- interface between TiAl and 3C-SiC (001): ML-DFT-r2SCAN specific interfacial energy 1.72 J/m^2
- CsLiZnGe3S8 (C2/c): ML-DFT-r2SCAN estimated energy gap 2.60 eV